Estimated by a model fitted to DFT

In2O3, Sb_i [-1], bixbyite; ML-predicted r2SCAN; energy barrier for diffusion (excluding formation): 1.46 eV
ZnTe (F-43m), Mn migration by the interstitial mechanism, zinc-blende, charge +1; surrogate HSE06; rate-limiting migration barrier: 0.49 eV
zinc-blende InP, Ge(i), q = 0; ML-estimated r2SCAN; activation energy for migration: 0.8 eV
SiC (F-43m), Mo_Si bound to a nearest-neighbour Si vacancy carrying total charge +1, 3C; surrogate r2SCAN; migration barrier: 5.64 eV
La2O3, interstitial Co atom in charge state +2, hexagonal; surrogate r2SCAN; migration barrier: 0.93 eV
litharge-type SnO, Hf interstitial [+4]; ML-r2SCAN; activation energy for migration: 1.34 eV
GaSb (F-43m), Hf hopping via vacancies, zinc-blende, on Ga's site, paired with a vacancy of Ga, charge -4; ML-estimated r2SCAN; migration barrier: 2.03 eV
BeO, Mo_int carrying total charge +2, wurtzite; surrogate HSE06; long-range migration barrier: 2.17 eV
SnO2 (P42/mnm), Nb migration by the interstitial mechanism, rutile, charge +4; ML-r2SCAN; migration barrier: 1.25 eV
LiTaO3 (R3c), La interstitial [+3], rhombohedral; ML-r2SCAN; kinetic barrier to long-range diffusion: 2.56 eV
MoS2 (P63/mmc), +2 state of W interstitial, bulk 2H; estimated HSE06; diffusion barrier: 1.37 eV
orthorhombic YF3, interstitial W atom carrying total charge +3; estimated r2SCAN; hopping barrier for long-range diffusion: 2.02 eV
β-Si3N4, C on the N site paired with a N vacancy in charge state +2; surrogate r2SCAN; migration barrier: 4.13 eV
zinc-blende CdTe, Br on interstitial sites with charge +1; surrogate r2SCAN; migration barrier: 0.81 eV
Cu2O, interstitially diffusing Pd in charge state +1, cuprite; ML-HSE06; long-range migration barrier: 0.54 eV
ZnO (P63mc), interstitial N diffusion, wurtzite, charge -3; ML-estimated r2SCAN; diffusion barrier: 1.58 eV
CaF2 (Fm-3m), Zr(Ca) diffusing via V(Ca), q = 0, fluorite-type; ML-r2SCAN; migration barrier: 2.86 eV
bixbyite Y2O3, diffusing N interstitials [-1]; ML-predicted r2SCAN; energy barrier for diffusion (excluding formation): 1.45 eV
monoclinic HfO2, +2 state of the Ba interstitial; surrogate HSE06; migration barrier: 2.19 eV
Ga2O3 (C2/m), Ta_Ga bound to a nearest-neighbour Ga vacancy in charge state -1, β-phase; ML-HSE06; energy barrier for diffusion (excluding formation): 2.73 eV
GeO2, Pt interstitial [+2], rutile; surrogate r2SCAN; migration enthalpy: 1.14 eV
Sc2O3 (Ia-3), Zr in interstitial configuration with charge +2, bixbyite; ML-HSE06; energy barrier for diffusion (excluding formation): 2.27 eV
ZrO2 (P42/nmc), Ti(i) with charge +4, tetragonal; ML-r2SCAN; migration barrier: 2.5 eV
zircon, ZrSiO4, Ni_i^+3; ML-estimated HSE06; migration enthalpy: 0.59 eV
AlAs (F-43m), vacancy-mediated N diffusion, zinc-blende, on As's site, paired with a vacancy of As, charge +3; surrogate r2SCAN; long-range migration barrier: 2.21 eV
zinc-blende BAs, +2 state of interstitial Ge atoms; ML-HSE06; energy barrier for diffusion (excluding formation): 2.07 eV
Al2O3 (R-3c), Sb migration by the vacancy mechanism, corundum, on Al's site, paired with a vacancy of Al, charge -1; ML-estimated r2SCAN; migration barrier: 2.64 eV
anatase TiO2, mobile interstitial As [+3]; ML-r2SCAN; migration barrier: 1.44 eV
wurtzite GaN, S interstitial in the +2 charge state; surrogate HSE06; migration barrier: 1.41 eV
orthorhombic Si2N2O, interstitial Ti atoms with charge 0; ML-r2SCAN; migration barrier: 0.76 eV
C, +2 state of Zr in interstitial configuration, diamond-cubic; surrogate r2SCAN; migration enthalpy: 2.43 eV
Si (Fd-3m), Nb on the Si site paired with a Si vacancy [+1], diamond-cubic; surrogate r2SCAN; migration enthalpy: 1.87 eV